monolayer BiOCl on Sn(100) was studied in ML-r²SCAN+rVV10, where its unrelaxed interfacial cleavage energy equals 0.27 J/m^2.
Within ML-r2SCAN meta-GGA, Zn3ScRuO6 (R-3c, No. 167) is found to have a K0 of 165 GPa.
Within ML-HSE06 hybrid DFT, NpSe3Cl8O10 (P-4) is found to have a predicted E_gap of 2.92 eV.
Within an ML model of the study of adsorption in HSE06 (starting from r²SCAN's structures), an ordered V5Ge1.5Si1.5(102) slab (Fmm2, No. 42) is found to have a Cl adsorption energy (HSE06) of -2.37 eV.
C12H8FeI2N2O4 (P21/c, No. 14) was studied in ML-r²SCAN+rVV10, where its predicted E_gap equals 0.79 eV.
Interstitial Bi in Cs6Bi4O9 (P-1) (in the growth that favours it most) was studied in ML-r²SCAN with HSE06 band edges (remark: further charges may be stable), where its defect formation energy with EF halfway between the VBM and CBM equals 2.07 eV.
Within ML-HSE06 hybrid DFT, a Ba self-interstitial (Ba_{i}) in Ba2Sn (Pnma, No. 62) (remark: further charges may be stable) is found to have a (+/0) defect level above the top of the valence band of 0.29 eV.
The (310) surface of BaSr4Zn6Mo5N12 (I4/mcm) was studied in ML-r2SCAN meta-GGA, where its E_vac − EF equals 2.97 eV.
Within ML-r2SCAN meta-GGA, Ca2Ag3RuO6 (P-1, No. 2) is found to have a static εr of 13.3.
A C dopant on a S site (C_{S}) in SiS2 (silicon disulfide) (I-42d, No. 122) was studied in ML-HSE06 hybrid DFT (remark: further charges may be stable), where its (+/0) defect level above the top of the valence band equals 0.82 eV.
Within ML-r2SCAN meta-GGA, InBi on AlN(000-1) is found to have an interface energy per unit area of 1.94 J/m^2.
non-crystalline C:H (65 at.% H, 1.716 g/cm3) was studied in ML-r²SCAN+rVV10 (remark: a learned potential made the glass), where its formation energy E_f equals -0.19 eV/atom.
HgCo2S4 (Fd-3m, No. 227) was studied in ML-r²SCAN+U, where its K0 equals 111 GPa.
the TiN(110)–single-layer ZrNCl interface was studied in ML-r²SCAN+rVV10 with HSE06 band edges (remark: this method failed a lab check), where its Schottky barrier Φn equals -0.17 eV.
an Ir6GaAl5(111) slab (Cmmm, No. 65) was studied in ML-r2SCAN meta-GGA, where its E_surf equals 2.18 J/m^2.
amorphous Te58Ge22Se20 was studied in ML-r²SCAN+rVV10 (remark: a learned potential made the glass), where its elastic modulus equals 18.5 GPa.
Within ML-r²SCAN with HSE06 band edges, a Ba-site vacancy (V_{Ba}) in Ba2Si5N8 (Pmn21, No. 31) (at the allowed chemical potentials that minimize its formation energy) (remark: further charges may be stable) is found to have a defect formation energy with EF halfway between the VBM and CBM of 1.69 eV.
Within an ML model of a dielectric-dependent hybrid + spin-orbit coupling, β-Al1.5Ga0.5O3/β-Al0.75Ga1.25O3, (010) orientation, at the in-plane lattice constant of β-Al0.75In0.25GaO3 (remark: this method failed a lab check) is found to have a conduction band offset Ec(second layer) − Ec(first layer) of -0.70 eV.
Within an ML model of a dielectric-dependent hybrid + spin-orbit coupling, NaTaO3/BiAlO3 on SrTiO3(001) (remark: this method failed a lab check) is found to have a valence band offset Ev(first layer) − Ev(second layer) of -0.86 eV.
Within ML-r2SCAN meta-GGA, Zr3Ag4Cr4 (Immm, No. 71) is found to have a Drude plasma energy ħΩ_p of 2.39 eV.
Within ML-r2SCAN meta-GGA, Sr5Li10I8Cl12 (Cmcm, No. 63) is found to have an ion-clamped dielectric constant (r²SCAN) of 3.14.
Antisite S on the W sublattice (S_{W}) in Li11V5W2S20 (P21, No. 4) was studied in ML-r²SCAN+rVV10 with HSE06 band edges (remark: further charges may be stable), where its (+/0) defect level above the top of the valence band equals 0.50 eV.
Within ML-r²SCAN+rVV10, the Mg3Ge2O5(OH)4 bilayer (space group No. 185) (remark: this method failed a lab check) is found to have an energy per unit area required to separate the layers of 0.348 J/m^2.
Within ML-r²SCAN+rVV10, a neutral N vacancy in Mg3PN (Pm-3m) (N-rich) is found to have an energy of formation of 4.57 eV.
Within ML-r²SCAN, quasi-harmonic to first order, CoFeO3 (R-3c, No. 167) is found to have a r²SCAN orientation-averaged coefficient of linear thermal expansion at 300 K of 6.4 10⁻⁶/K.
Within ML-RPBE, a Ta3WSe8(010) slab (Cm, No. 8) is found to have an E_vac − EF of 4.84 eV.
a Dy3CTe(110) slab (Pm-3m, No. 221) was studied in ML-r²SCAN+rVV10, where its E_vac − EF equals 2.98 eV.
NbO on InP(001) was studied in ML-r²SCAN with HSE06 band edges (remark: this method failed a lab check), where its Schottky barrier Φn equals 0.38 eV.
Within an ML model of the study of adsorption in HSE06 (starting from r²SCAN's structures), an AlFeGe(001) slab (I4/mcm, No. 140) is found to have a H adsorption energy (HSE06) of -0.34 eV.
monolayer PtSe2 on ZrSiTe was studied in ML-r²SCAN+rVV10, where its unrelaxed interfacial cleavage energy equals 0.27 J/m^2.
Ba9Ca3Co2N10 (P4/m, No. 83) was studied in ML-r2SCAN meta-GGA, where its effective mass (holes) equals 5.2 m0.
Si0.46875Ge0.53125/Si0.40625Ge0.59375, (001) orientation, at the in-plane lattice constant of Ge was studied in ML-HSE06 + spin-orbit coupling (remark: this method failed a lab check), where its valence band offset Ev(first layer) − Ev(second layer) equals -0.03 eV.